formula	space group	method	elastic constant C11 [GPa]
Hf15Fe4Mo5	C2/m	ML-r²SCAN	223